Estimates for ideal, clean interfaces

When Pm-3m PaIr₃(111) on P-62m Pt₂Ge(11-21) is calculated with ML-predicted r2SCAN+rVV10, the ideal work of separation (W_sep) is 3.6 J/m^2. We ran ML-predicted r2SCAN+rVV10 on R-3m RbErS₂(10-14) on I-42d AgInSe₂(110) and found that its ideal work of separation (W_sep) is 0.5 J/m^2. We ran ML-predicted r2SCAN+rVV10 on the Os(0001)/rock salt-structured MgO(001) interface (remark: this method failed a lab check: a work of adhesion's change between two substrates) and found that its separation work is 0.99 J/m^2. We ran ML-predicted r2SCAN+rVV10 on P4/nmm CuMnAs(100) on Cmc2₁ Mg₂PN₃(100) (remark: this method failed a lab check: work of separation) and found that its ideal work of separation (W_sep) is 1.16 J/m^2. We ran ML-predicted r2SCAN+rVV10 on the Ag(001)/Ti-terminated 211 MAX-structured Ti₂GaC(0001) interface (remark: this method has passed no lab check, and failed one on pairs that react) and found that its separation work is 3.32 J/m^2. We ran ML-predicted r2SCAN+rVV10 on I-42d CuGaSe₂(110) on Pbca ZnAs(010) and found that its ideal work of separation (W_sep) is 0.68 J/m^2. We ran ML-predicted r2SCAN+rVV10 on Pm-3m SmRh(100) on Pm-3m RbAu(110) (remark: this method failed a lab check: work of separation) and found that its ideal work of separation (W_sep) is 1.45 J/m^2. We ran ML-predicted r2SCAN+rVV10 on R-3c LaCuO₃(11-20) on Pnma Ir₂Si(001) and found that its ideal work of separation (W_sep) is 2.72 J/m^2. We ran ML-predicted r2SCAN+rVV10 on P-3m1 Ti₂O(01-11) on R-3m RbNdSe₂(10-11) (remark: this method failed a lab check: work of separation) and found that its ideal work of separation (W_sep) is 0.93 J/m^2. We ran ML-predicted r2SCAN+rVV10 on P4/mmm CoPt(001) on Pm-3m ScRh₃(110) and found that its ideal work of separation (W_sep) is 4.55 J/m^2. We ran ML-predicted r2SCAN+rVV10 on P4/mmm MnIr(101) on Pnma SnSe(100) (remark: this method failed a lab check: work of separation) and found that its ideal work of separation (W_sep) is 1.58 J/m^2. When P6/mmm ThNi₂(10-11) on R-3m CdCl₂(0001) is calculated with ML-predicted r2SCAN+rVV10 (remark: this method failed a lab check: work of separation), the ideal work of separation (W_sep) is 0.51 J/m^2. When the CoAl(110)/BN(110) (zinc blende type) interface is calculated with ML-predicted r2SCAN+rVV10 (remark: this method failed its lab check), the separation work is 2.08 J/m^2. We ran ML-predicted r2SCAN+rVV10 on Imma BaAg₂(011) on P4₂/mnm SnO₂(101) (remark: this method failed a lab check: work of separation) and found that its ideal work of separation (W_sep) is 1.89 J/m^2. We ran ML-predicted r2SCAN+rVV10 on Cc Cu₂SiSe₃(010) on Pn-3m Ag₂O(110) and found that its ideal work of separation (W_sep) is 0.91 J/m^2. When R-3m GeSb₂Te₄(0001) on Pmmm KAuO₂(001) is calculated with ML-predicted r2SCAN+rVV10, the ideal work of separation (W_sep) is 0.24 J/m^2. We ran ML-predicted r2SCAN+rVV10 on Cmcm TaB(010) on Cmc2₁ BaMgF₄(010) (remark: this method failed a lab check: work of separation) and found that its ideal work of separation (W_sep) is 0.7 J/m^2. When P-62m Pt₂Ge(10-10) on Im-3m Mo(100) is calculated with ML-predicted r2SCAN+rVV10, the ideal work of separation (W_sep) is 4.76 J/m^2. When Sb(0001) on Cu2O(111) (cuprite structure) is calculated with ML-predicted r2SCAN+rVV10 (remark: this method failed a lab check: a work of adhesion's change between two substrates), the separation work is 0.89 J/m^2. We ran ML-predicted r2SCAN+rVV10 on Pnnm NiSb₂(101) on I4₁/amd TbPO₄(110) (remark: this method failed a lab check: work of separation) and found that its ideal work of separation (W_sep) is 0.36 J/m^2. When Fm-3m HoTe(100) on P4/nmm CaHI(001) is calculated with ML-predicted r2SCAN+rVV10 (remark: this method failed a lab check: work of separation), the ideal work of separation (W_sep) is 0.24 J/m^2. We ran ML-predicted r2SCAN+rVV10 on P6₃/mmc Ru(0001) on Pm-3m Pd₃Sn(100) and found that its ideal work of separation (W_sep) is 4.05 J/m^2. When I4₁/amd YSi₂(001) on Fm-3m Ir₂P(100) is calculated with ML-predicted r2SCAN+rVV10, the ideal work of separation (W_sep) is 6.89 J/m^2. We ran ML-predicted r2SCAN+rVV10 on I4/mmm La₂BiO₂(101) on P6₃/mmc Re(0001) and found that its ideal work of separation (W_sep) is 2.01 J/m^2.